Pm-3m PdCu3(110) on Fm-3m PbSe(110) was studied in ML-r2SCAN+rVV10 (remark: this method failed a lab check), where its work of separation equals 1.8 J m-2. Fm-3m Ag(111) on F-43m ZnTe(100), fit 2 was studied in ML-r2SCAN+rVV10 (remark: this method failed a lab check), where its work of separation equals 0.9 J m-2. Within ML-r2SCAN+rVV10, monoclinic MoO2 (010) on an ilmenite-type CaSnO3 (0001) substrate (remark: this method failed a lab check) is found to have a work of separation of 0.4 J m-2. Within ML-r2SCAN+rVV10, Fm-3m HfN(100) on R-3m NaN3(01-12) (remark: this method failed a lab check) is found to have a work of separation of 0.8 J m-2. cubic V3Ge (100) on an orthorhombic Zr2Se (110) substrate, fit 3 was studied in ML-r2SCAN+rVV10 (remark: this method failed a lab check), where its work of separation equals 3.6 J m-2. cubic LaMg (110) on an olivine-type Ca2GeO4 (101) substrate was studied in ML-r2SCAN+rVV10 (remark: this method failed a lab check), where its work of separation equals 1.3 J m-2. Within ML-r2SCAN+rVV10, trigonal Te (10-10) on a cubic PbTiO3 (100) substrate (remark: this method failed a lab check) is found to have a work of separation of 0.4 J m-2. Within ML-r2SCAN+rVV10, P63/mmc YSF(0001) on Fm-3m Ni(100) (remark: this method failed a lab check) is found to have a work of separation of 1.3 J m-2. Within ML-r2SCAN+rVV10, I41md TaAs(001) on Fm-3m ZrN(100) (remark: this method failed a lab check) is found to have a work of separation of 3.1 J m-2. hexagonal TaB2 (0001) on an orthorhombic HfSi (210) substrate was studied in ML-r2SCAN+rVV10 (remark: this method failed a lab check), where its work of separation equals 4.2 J m-2. orthorhombic LaYO3 (110) on a trigonal GeO2 (10-10) substrate was studied in ML-r2SCAN+rVV10 (remark: this method failed a lab check), where its work of separation equals 2.4 J m-2. cubic SrN2O6 (110) on a cubic YPt3 (100) substrate, fit 3 was studied in ML-r2SCAN+rVV10 (remark: this method failed a lab check), where its work of separation equals 1.1 J m-2. Within ML-r2SCAN+rVV10, P63/mmc Ho(10-10) on F-43m BN(110) (remark: this method failed a lab check) is found to have a work of separation of 2.2 J m-2. hexagonal AlN (10-10) on a Ca2MnAs2 (010) [Ibam] substrate was studied in ML-r2SCAN+rVV10 (remark: this method failed a lab check), where its work of separation equals 1.3 J m-2. tetragonal Zr3GeO8 (001) on a trigonal SrMg2As2 (0001) substrate was studied in ML-r2SCAN+rVV10 (remark: this method failed a lab check), where its work of separation equals 1.0 J m-2. P4/nmm ZrSiS(001) on R-3m GaGeTe(0001) was studied in ML-r2SCAN+rVV10 (remark: this method failed a lab check), where its work of separation equals 0.3 J m-2. rhombohedral RbErS2 (10-11) on a tetragonal SnF4 (001) substrate was studied in ML-r2SCAN+rVV10 (remark: this method failed a lab check), where its work of separation equals 0.6 J m-2. Within ML-r2SCAN+rVV10, I4/mmm NbGa3(001) on I4/mmm XeF2(101) (remark: this method failed a lab check) is found to have a work of separation of 2.8 J m-2. Within ML-r2SCAN+rVV10, Cmcm InBr(010) on I41/a CaMoO4(101), fit 2 (remark: this method failed a lab check) is found to have a work of separation of 0.5 J m-2. Within ML-r2SCAN+rVV10, orthorhombic SrHfO3 (001) on a tetragonal Cu2S (101) substrate, fit 2 (remark: this method failed a lab check) is found to have a work of separation of 1.1 J m-2. Within ML-r2SCAN+rVV10, I4/mmm NbPd3(101) on I4/mmm Bi2O2Se(101) (remark: this method failed a lab check) is found to have a work of separation of 2.6 J m-2. Within ML-r2SCAN+rVV10, I-42d AgAlSe2(110) on R3m InGaZnO4(11-20) (remark: this method failed a lab check) is found to have a work of separation of 1.2 J m-2. Within ML-r2SCAN+rVV10, monoclinic TiO (20-1) on an orthorhombic PbZrO3 (011) substrate (remark: this method failed a lab check) is found to have a work of separation of 2.1 J m-2. Pm-3m HfIr3(100) on Pnna GeAsSe(001) was studied in ML-r2SCAN+rVV10 (remark: this method failed a lab check), where its work of separation equals 2.6 J m-2. Within ML-r2SCAN+rVV10, orthorhombic Cu2GeTe3 (010) on a cubic SrS (100) substrate (remark: this method failed a lab check) is found to have a work of separation of 0.3 J m-2. cuprite Cu2O (110) on an orthorhombic Ag2O3 (010) substrate was studied in ML-r2SCAN+rVV10 (remark: this method failed a lab check), where its work of separation equals 3.0 J m-2. monoclinic Pt3Si (10-1) on an orthorhombic Ba2ZnSb2 (010) substrate was studied in ML-r2SCAN+rVV10 (remark: this method failed a lab check), where its work of separation equals 1.6 J m-2. Cmcm Hf3AlN(001) on R-3 ZnSnF6(01-12) was studied in ML-r2SCAN+rVV10 (remark: this method failed a lab check), where its work of separation equals 3.5 J m-2. Within ML-r2SCAN+rVV10, tetragonal ZnF2 (110) on a monoclinic Zn3Mo2O9 (001) substrate (remark: this method failed a lab check) is found to have a work of separation of 0.8 J m-2. cubic NaF (100) on an orthorhombic Ca2Ge (100) substrate was studied in ML-r2SCAN+rVV10 (remark: this method failed a lab check), where its work of separation equals 0.5 J m-2. Within ML-r2SCAN+rVV10, hexagonal Ta2GaC (0001) on a TiO2 (101) [I4_1/amd] substrate (remark: this method failed a lab check) is found to have a work of separation of 2.4 J m-2. P21/m HfSe3(001) on Pm-3m PrMg(110) was studied in ML-r2SCAN+rVV10 (remark: this method failed a lab check), where its work of separation equals 2.1 J m-2.